ScPd3 on AlGaN2(0001) | ML-r2SCAN meta-GGA | interfacial energy per unit area (γ_int): 1.17 J/m2
Ni2In3 deposited on ZnO(000-1) | ML-r2SCAN meta-GGA | interfacial energy per unit area (γ_int): 1.12 J/m2
Hf2Si deposited on AlAs(110) | ML-r2SCAN meta-GGA | interfacial energy per unit area (γ_int): 1.06 J/m2
YH2 deposited on Si(100), with Y segregated at the interface | ML-r2SCAN meta-GGA | interfacial energy per unit area (γ_int): 0.05 J/m2
ErAs on SiGe(001) | ML-r2SCAN meta-GGA | interfacial energy per unit area (γ_int): 1.08 J/m2
Y on ZnO(0001) | ML-r2SCAN meta-GGA | interfacial energy per unit area (γ_int): -7.10 J/m2
Zr5Ge3 deposited on InP(110) | ML-r2SCAN meta-GGA | interfacial energy per unit area (γ_int): -0.12 J/m2
Ga deposited on CdTe(001) | ML-r2SCAN meta-GGA | interfacial energy per unit area (γ_int): 0.48 J/m2
LaPd3 deposited on AlN(0001) | ML-r2SCAN meta-GGA | interfacial energy per unit area (γ_int): 1.65 J/m2
α-FeSi2 deposited on InAlAs2(110) | ML-r2SCAN meta-GGA | interfacial energy per unit area (γ_int): 1.81 J/m2
VB2 deposited on GaN(10-10) | ML-r2SCAN meta-GGA | interfacial energy per unit area (γ_int): 2.15 J/m2
VSi2 deposited on diamond(110) | ML-r2SCAN meta-GGA | interfacial energy per unit area (γ_int): 4.06 J/m2